Estimates, from a fitted model

Columns: ML-estimated band gap [eV]; ML-estimated volume per atom [Å³ per atom]
In8S1.5Te13.5 is 1.0, 33.3
InI2.55Cu0.45 is 2.1, 37.8
HfNF is 3.3, 12.24
BaSnAg2O4 is 2.1, 16.57
InAgGeS4 is 2.6, 23.4
monoclinic CsGd(PS3)2 (P21/c, no. 14) is 3.3, 25.8
CsS2O6 (R-3m) is 7.0, 17.91
Rb6Te7 is 1.3, 43.0
NaYTi3O8 is 3.4, 11.60
HC3Se3Cl is 2.2, 19.11
CsTbMgS1.5Se1.5 is 3.1, 28.9
Zn1.1Ga1.75Al0.05Ge0.1O4 is 4.6, 10.74
LiAsW2O9 is 3.9, 12.22
Li4MgTi2S6 is 1.1, 16.52
tetragonal Ag0.892Hg5.503Se7.505S0.1 (P-42m, no. 111) is 0.66, 27.1
Sc2NbBi2Br5Cl12 is 2.5, 29.7
CsIr(SO4)2 is 2.9, 14.81
NdFe3H3BrO7 is 2.0, 11.95
InSb0.38As0.62 is 0.13, 30.3
Dy2Zr2O7 is 4.8, 13.15
Cu3Ni2GePbSe9 is 0.66, 21.3
Ca6Mn5O15 is 1.3, 10.88
Hg0.92Cd0.08Cu2GeS4 is 1.4, 19.91
Li0.89Zn0.11Ge1.8Ga0.2N3 is 3.7, 11.36